Machine-learning estimates, not calculations

ML-estimated r²SCAN+rVV10 gives ScSe(100) on HgF2(110) (remark: this method failed a lab check: work of separation) a work of separation of 4.3 J/m2.

ML-estimated r²SCAN+rVV10 gives ZrSe3(001) on rhombohedral GeTe(11-20) a work of separation of 0.3 J/m2.

ML-estimated r²SCAN+rVV10 gives AlB2-type YSi2(11-20) on V(110) a work of separation of 3.5 J/m2.

ML-estimated r²SCAN+rVV10 gives HfIr3(100) on Os(10-11) a work of separation of 6.2 J/m2.

ML-estimated r²SCAN+rVV10 predicts that Mo(110) on PtCoO2(01−12) (delafossite structure) (remark: this method has passed no lab check, and failed one on pairs that react) has a work of separation of 3.9 J/m2.

ML-estimated r²SCAN+rVV10 gives CoAl(100) on MnPt(101) a work of separation of 4.7 J/m2.

ML-estimated r²SCAN+rVV10 predicts that Ar(110) on rhombohedral Al2O3(01-12) has a work of separation of 0.1 J/m2.

ML-estimated r²SCAN+rVV10 predicts that δ-NbN(100) on ZnAs2(010) (remark: this method failed a lab check: work of separation) has a work of separation of 0.7 J/m2.

ML-estimated r²SCAN+rVV10 gives Fm-3m ThN(111) on Pm-3m ScPt(111) a work of separation of 2.9 J/m2.

ML-estimated r²SCAN+rVV10 predicts that Ta2C(0001) on NaBiO3(0001) (remark: this method failed a lab check: work of separation) has a work of separation of 6 J/m2.

ML-estimated r²SCAN+rVV10 gives NbAu2(11-20) on Ta2C(01-11) a work of separation of 3.7 J/m2.

ML-estimated r²SCAN+rVV10 gives ThN(111) on cubic C(110) (remark: this method failed a lab check: work of separation) a work of separation of 4.9 J/m2.

ML-estimated r²SCAN+rVV10 predicts that NbO(100) on Ti4O5(001) has a work of separation of 2.4 J/m2.

ML-estimated r²SCAN+rVV10 gives Li3NbO4(110) on cubic CuI(110) a work of separation of 0.4 J/m2.

ML-estimated r²SCAN+rVV10 gives NbSe2(0001) on Mo2N(001) a work of separation of 2 J/m2.

ML-estimated r²SCAN+rVV10 predicts that TaIr3(111) on NbRh3(100) has a work of separation of 5.5 J/m2.

ML-estimated r²SCAN+rVV10 gives VIr3(111) on Hf(0001) a work of separation of 5.7 J/m2.

ML-estimated r²SCAN+rVV10 predicts that FeNi(100) on Nb5Si3(100) has a work of separation of 4.2 J/m2.

ML-estimated r²SCAN+rVV10 gives a K(110)/TiO2-ended SrTiO3(001) (cubic perovskite type) stack (remark: this method failed a lab check: a work of adhesion's change between two substrates) a work of separation of 1.2 J/m2.

ML-estimated r²SCAN+rVV10 gives RuAl(110) on TlI(001) (remark: this method failed a lab check: work of separation) a work of separation of 1.1 J/m2.

ML-estimated r²SCAN+rVV10 gives MgAg(110) on Nb(111) a work of separation of 2.5 J/m2.

ML-estimated r²SCAN+rVV10 predicts that R-3m MoB2(10-14) on I4/mmm In(110) has a work of separation of 1.9 J/m2.

ML-estimated r²SCAN+rVV10 gives AlB2-type YSi2(11-20) on MnSb(10-11) a work of separation of 1.7 J/m2.

ML-estimated r²SCAN+rVV10 predicts that Fm-3m ThN(100) on I-42d MgGeAs2(100) (remark: this method failed a lab check: work of separation) has a work of separation of 1.8 J/m2.